{"formula": "C18H30N4S2", "sg": "P-1", "case": "substitutional Sn on the S site", "xc": "ML-DFT-HSE06", "remark": "further charges may be stable", "(+1/0) charge transition level above the VBM [eV]": 1.24}
{"formula": "Hg3Te2Se", "sg": "C2/c", "case": "Te on the Hg site", "xc": "ML-DFT-HSE06", "remark": "further charges may be stable", "(+1/0) charge transition level above the VBM [eV]": 0.40}
{"formula": "CsBaP3", "sg": "C2/m", "case": "P monovacancy", "xc": "ML-DD-RSH-CAM", "remark": "further charges may be stable", "(+1/0) charge transition level above the VBM [eV]": 1.46}
{"formula": "Ag2MgSiSe4", "sg": "Pmn21", "case": "Si on Mg's site", "xc": "ML-r²SCAN with HSE06 band edges", "remark": "further charges may be stable", "(+1/0) charge transition level above the VBM [eV]": 0.76}
{"formula": "K2Y2B2TeO10", "sg": "P21/c", "case": "K on the Y site", "xc": "ML-DD-RSH-CAM", "remark": "further charges may be stable", "(+1/0) charge transition level above the VBM [eV]": 1.88}
{"formula": "ZnGa2TiN4", "sg": "I-42m", "case": "substitutional O on the N site", "xc": "ML-DFT-HSE06", "remark": "further charges may be stable", "(+1/0) charge transition level above the VBM [eV]": 3.14}
{"formula": "BaS3", "sg": "P-421m", "case": "H interstitial defect", "xc": "ML-DFT-HSE06", "remark": "further charges may be stable", "(+1/0) charge transition level above the VBM [eV]": 0.88}
{"formula": "Ag2PdP2O7", "sg": "C2/c", "case": "substitutional F on the O site", "xc": "ML-DFT-HSE06", "remark": "further charges may be stable", "(+1/0) charge transition level above the VBM [eV]": 1.87}
{"formula": "KTcO4", "sg": "I41/a", "case": "substitutional P on the O site", "xc": "ML-DFT-HSE06", "remark": "further charges may be stable", "(+1/0) charge transition level above the VBM [eV]": 3.16}
{"formula": "InPS4", "sg": "P-42c", "case": "substitutional F on the S site", "xc": "ML-r²SCAN+rVV10 with HSE06 band edges", "remark": "further charges may be stable", "(+1/0) charge transition level above the VBM [eV]": 1.45}
{"formula": "MgHgZn2S4", "sg": "I-42m", "case": "Pm on Hg's site", "xc": "ML-DFT-HSE06", "remark": "further charges may be stable; 4f levels left out", "(+1/0) charge transition level above the VBM [eV]": 2.66}
{"formula": "AgBiIn4S8", "sg": "R3m", "case": "S on the Ag site", "xc": "ML-DD-RSH-CAM", "remark": "further charges may be stable", "(+1/0) charge transition level above the VBM [eV]": 0.90}
{"formula": "Rb2RhF6", "sg": "Ama2", "case": "substitutional Sr on the Rb site", "xc": "ML-DFT-HSE06", "remark": "further charges may be stable", "(+1/0) charge transition level above the VBM [eV]": 2.20}
{"formula": "SrMgF4", "sg": "Cmc21", "case": "substitutional O on the F site", "xc": "ML-r²SCAN with HSE06 band edges", "remark": "further charges may be stable", "(+1/0) charge transition level above the VBM [eV]": 1.98}
{"formula": "olivine-type Mg2GeSe4", "case": "substitutional Pd on the Ge site", "xc": "ML-r²SCAN with HSE06 band edges", "remark": "further charges may be stable", "(+1/0) charge transition level above the VBM [eV]": 0.72}
{"formula": "AlTaO4", "sg": "C2/m", "case": "interstitial Ta", "xc": "ML-DFT-HSE06", "remark": "further charges may be stable", "(+1/0) charge transition level above the VBM [eV]": 4.64}
{"formula": "Bi2(SeO3)2(SeO4)", "sg": "C2/c", "case": "substitutional Ti on the O site", "xc": "ML-r²SCAN with HSE06 band edges", "remark": "further charges may be stable", "(+1/0) charge transition level above the VBM [eV]": 2.78}
{"formula": "Sr2Cd3Se5", "sg": "I-4m2", "case": "Cd on Se's site", "xc": "ML-DD-RSH-CAM", "remark": "further charges may be stable", "(+1/0) charge transition level above the VBM [eV]": 2.02}
{"formula": "Cu2ZnGeS4", "sg": "I-4", "case": "Sb on Ge's site", "xc": "ML-DFT-HSE06", "remark": "further charges may be stable", "(+1/0) charge transition level above the VBM [eV]": 0.88}
{"formula": "BiSe2", "sg": "C2/m", "case": "substitutional Cl on the Se site", "xc": "ML-DFT-HSE06", "remark": "further charges may be stable", "(+1/0) charge transition level above the VBM [eV]": 1.08}
{"formula": "BaSc2Te4", "sg": "Pnma", "case": "substitutional Ni on the Sc site", "xc": "ML-DD-RSH-CAM", "remark": "further charges may be stable", "(+1/0) charge transition level above the VBM [eV]": 0.01}
{"formula": "Hf3SiO8", "sg": "I-42m", "case": "substitutional Nb on the Hf site", "xc": "ML-DFT-HSE06", "remark": "further charges may be stable", "(+1/0) charge transition level above the VBM [eV]": 3.77}
{"formula": "MgCN2", "sg": "P63/mmc", "case": "substitutional S on the N site", "xc": "ML-r²SCAN with HSE06 band edges", "remark": "further charges may be stable", "(+1/0) charge transition level above the VBM [eV]": 2.71}
{"formula": "Na2HgO2", "sg": "I4/mmm", "case": "substitutional Cl on the O site", "xc": "ML-DFT-HSE06", "remark": "further charges may be stable", "(+1/0) charge transition level above the VBM [eV]": 1.86}
{"formula": "ordered Ba1.5Ca1.5MoAs5", "sg": "Pm-3", "case": "substitutional Ge on the As site", "xc": "ML-r²SCAN+rVV10 with HSE06 band edges", "remark": "further charges may be stable", "(+1/0) charge transition level above the VBM [eV]": 0.17}
{"formula": "K2Ca6Si4O15", "sg": "P2/c", "case": "substitutional C on the O site", "xc": "ML-DD-RSH-CAM", "remark": "further charges may be stable", "(+1/0) charge transition level above the VBM [eV]": 3.51}
{"formula": "SrSmGaO4", "sg": "P43", "case": "O monovacancy", "xc": "ML-DFT-HSE06", "remark": "further charges may be stable; 4f levels left out", "(+1/0) charge transition level above the VBM [eV]": 3.22}
{"formula": "Ba3AlF9", "sg": "Pnma", "case": "substitutional Ga on the F site", "xc": "ML-r²SCAN with HSE06 band edges", "remark": "further charges may be stable", "(+1/0) charge transition level above the VBM [eV]": 4.58}
{"formula": "Pt31GeS32", "sg": "Cm", "case": "substitutional Cr on the S site", "xc": "ML-DD-RSH-CAM", "remark": "further charges may be stable", "(+1/0) charge transition level above the VBM [eV]": 0.16}
{"formula": "MgGeN2", "sg": "Pna21", "case": "substitutional Ga on the Mg site", "xc": "ML-DFT-HSE06", "remark": "further charges may be stable", "(+1/0) charge transition level above the VBM [eV]": 4.06}
{"formula": "SrCd(CO3)2", "sg": "R-3", "case": "O self-interstitial", "xc": "ML-r²SCAN with HSE06 band edges", "remark": "further charges may be stable", "(+1/0) charge transition level above the VBM [eV]": 0.65}
{"formula": "PtSe", "sg": "P42/mbc", "case": "Li interstitial defect", "xc": "ML-r²SCAN with HSE06 band edges", "remark": "further charges may be stable", "(+1/0) charge transition level above the VBM [eV]": 1.24}